Output of a DFT surrogate for materials that may not exist (not first-principles results):

ML-HSE run on Mn2PbO3 (Immm), (011)-oriented surface, from the bulk band edges finished: ionisation energy = 4.27 eV
ML-HSE run on TlAgTeS3 (Cmcm), (001) surface, from the bulk band edges finished: ionisation energy = 5.19 eV
ML-r2SCAN+rVV10 run on UCa2Rb2S6 (C2/m), (001)-oriented surface, from the bulk band edges finished: ionisation energy = 3.20 eV
ML-HSE run on TaSrF7 (P21/m), (11-1)-oriented surface, from the bulk band edges finished: ionisation energy = 11.13 eV
ML-HSE run on Mn3K2O4 (C2/c), (11-1)-oriented surface, from the bulk band edges finished: ionisation energy = 3.10 eV
ML-HSE run on CaF2 (P63/mmc), (10-13) surface, from the bulk band edges finished: ionisation energy = 8.66 eV
ML-HSE run on MgSb2Te4 (R-3m), (10-11) surface, from the bulk band edges finished: ionisation energy = 4.86 eV
ML-HSE run on HfPb5O8 (P21212), (010)-oriented surface, from the bulk band edges finished: ionisation energy = 5.31 eV
ML-r²SCAN run on Ta2Te3O11 (P21212), (101) surface, from the bulk band edges finished: ionisation energy = 6.90 eV
ML-HSE run on SnGaCa2N3 (P-1), (001)-oriented surface, from the bulk band edges finished: ionisation energy = 4.06 eV
ML-r²SCAN run on BiGd3O7 (P-1), (110)-oriented surface, from the bulk band edges finished: ionisation energy = 5.99 eV
ML-r2SCAN+rVV10 run on C8H5F3OS (P21/c), (001)-oriented surface, from the bulk band edges finished: ionisation energy = 5.87 eV
ML-r2SCAN+U run on CrGeTeO6 (P42nm), (110) surface, from the bulk band edges finished: ionisation energy = 7.23 eV
ML-r²SCAN run on Sr3TiO5 (I4/mcm), (321) surface, from the bulk band edges finished: ionisation energy = 3.15 eV
ML-r2SCAN+U run on PtCu2Er2Ba3O10 (C2/m), (010)-oriented surface, from the bulk band edges (remark: 4f levels left out) finished: ionisation energy = 3.36 eV
ML-r²SCAN run on NH4RbBr2 (I41/amd), (001)-oriented surface, from the bulk band edges finished: ionisation energy = 6.33 eV
ML-r2SCAN+rVV10 run on BaTeSe3 (Pnma), (011) surface, from the bulk band edges finished: ionisation energy = 4.94 eV
ML-r²SCAN run on Sr2DySbO6 (P21/c), (010) surface, from the bulk band edges (remark: 4f levels left out) finished: ionisation energy = 6.59 eV
ML-r²SCAN run on AlBO3 (Cc), (010) surface, from the bulk band edges finished: ionisation energy = 8.61 eV
ML-HSE run on ZrSr6O8 (Fm-3m), (110)-oriented surface, from the bulk band edges finished: ionisation energy = 4.64 eV
ML-HSE run on zinc telluride (P6422), (10-10)-oriented surface, from the bulk band edges finished: ionisation energy = 5.33 eV
ML-r²SCAN run on Be4Ge8Pt3Se18S8 (C2/m), (111) surface, from the bulk band edges finished: ionisation energy = 5.92 eV
ML-HSE run on Ga2BaAs2O7 (Pnma), (101)-oriented surface, from the bulk band edges finished: ionisation energy = 6.60 eV
ML-HSE run on Mg2Rb2Si2O7 (P-31m), (0001)-oriented surface, from the bulk band edges finished: ionisation energy = 4.77 eV
ML-r2SCAN+rVV10 run on Bi2OS2 (P-1), (110)-oriented surface, from the bulk band edges finished: ionisation energy = 5.31 eV
ML-HSE run on lanthanum nitride (Fm-3m), (210)-oriented surface, from the bulk band edges finished: ionisation energy = 2.95 eV
ML-r²SCAN run on Be7Si2O11 (C222), (001) surface, from the bulk band edges finished: ionisation energy = 7.89 eV
ML-r²SCAN run on LiH21C26S3 (Pnc2), (010)-oriented surface, from the bulk band edges finished: ionisation energy = 4.20 eV
ML-r²SCAN run on VSrN2 (P21/c), (100)-oriented surface, from the bulk band edges finished: ionisation energy = 1.92 eV
ML-r²SCAN run on LaVO8Se2 (Aem2), (100)-oriented surface, from the bulk band edges finished: ionisation energy = 7.20 eV
ML-r²SCAN run on HfFeMnN3 (Cm), (010)-oriented surface, from the bulk band edges finished: ionisation energy = 3.94 eV
ML-r2SCAN+rVV10 run on GaSiTe (R-3m), (0001) surface, from the bulk band edges finished: ionisation energy = 4.71 eV